film of tetragonal NbP(001) on tetragonal Hf<sub>2</sub>Ge(211) by ML-r2SCAN+rVV10 -> contact potential difference (CPD) 0.02 eV
film of bcc Li(100) on hexagonal Hf<sub>2</sub>S(10-10), lattice match 4 by ML-r2SCAN+rVV10 -> contact potential difference (CPD) -1.32 eV
R-3m SrSn2As2(0001) on Fm-3m HfN(100) by ML-r2SCAN+rVV10 -> contact potential difference (CPD) 1.73 eV
Pnma PtGe(011) on I4/m Ta4N5(001) by ML-r2SCAN+rVV10 -> contact potential difference (CPD) 2.07 eV
film of tetragonal Ba<sub>2</sub>Nb<sub>5</sub>O<sub>9</sub>(001) on CsCl-type PrHg(100) by ML-r2SCAN+rVV10 -> contact potential difference (CPD) 0.16 eV
R-3m Pt3Te4(0001) on P4/mmm MnGa(001) by ML-r2SCAN+rVV10 -> contact potential difference (CPD) 0.73 eV
P63/mmc Ru(0001) on C2/c Cu6Sn5(001) by ML-r2SCAN+rVV10 -> contact potential difference (CPD) 0.69 eV
Fm-3m Pt(100) on Fm-3m La(111) by ML-r2SCAN+rVV10 -> contact potential difference (CPD) 2.45 eV
film of tetragonal Ti<sub>3</sub>Ge(110) on cubic V<sub>3</sub>Sb(100) by ML-r2SCAN+rVV10 -> contact potential difference (CPD) 0.13 eV
film of hexagonal WC(10-11) on α-Ta(110) by ML-r2SCAN+rVV10 -> contact potential difference (CPD) -0.79 eV
film of orthorhombic V<sub>2</sub>B<sub>3</sub>(010) on rhombohedral NiS(10-11), lattice match 3 by ML-r2SCAN+rVV10 -> contact potential difference (CPD) -1.19 eV
film of bcc Na(110) on rhombohedral Pt<sub>3</sub>Te<sub>4</sub>(0001) by ML-r2SCAN+rVV10 -> contact potential difference (CPD) -1.83 eV
Fm-3m Pt(111) on I4/mmm Hf3Te2(001) by ML-r2SCAN+rVV10 -> contact potential difference (CPD) 1.80 eV
film of cubic ScAs(100) on tetragonal Ti<sub>3</sub>Ge(110), lattice match 4 by ML-r2SCAN+rVV10 -> contact potential difference (CPD) 0.70 eV
Pm-3m YbIn(100) on P-3m1 PtSe2(0001) by ML-r2SCAN+rVV10 -> contact potential difference (CPD) -1.93 eV
film of monoclinic Ta<sub>2</sub>Te<sub>3</sub>(20-1) on TaN(11-20) (P-62m) by ML-r2SCAN+rVV10 -> contact potential difference (CPD) -1.07 eV
film of rhombohedral PdCoO<sub>2</sub>(0001) on B20 PdGa(100) by ML-r2SCAN+rVV10 -> contact potential difference (CPD) 0.00 eV
film of α-Ga(111) on rhombohedral As(0001) by ML-r2SCAN+rVV10 -> contact potential difference (CPD) -0.10 eV
film of fcc Rh(100) on monoclinic Pd<sub>7</sub>Se<sub>2</sub>(001) by ML-r2SCAN+rVV10 -> contact potential difference (CPD) 0.24 eV
film of C49 ZrSi<sub>2</sub>(010) on tetragonal TiAl<sub>3</sub>(001), lattice match 2 by ML-r2SCAN+rVV10 -> contact potential difference (CPD) 0.78 eV
P6/mmm TiB2(0001) on Pm-3m Pd3Sn(111), fit 2 by ML-r2SCAN+rVV10 -> contact potential difference (CPD) 0.34 eV
film of cubic LaSn<sub>3</sub>(100) on α-Al(111) by ML-r2SCAN+rVV10 -> contact potential difference (CPD) -0.33 eV
film of cubic ZrRu(100) on orthorhombic CuTe(001) by ML-r2SCAN+rVV10 -> contact potential difference (CPD) -0.59 eV
film of hexagonal TaB<sub>2</sub>(0001) on cubic Co<sub>2</sub>MnGa(100) by ML-r2SCAN+rVV10 -> contact potential difference (CPD) 0.62 eV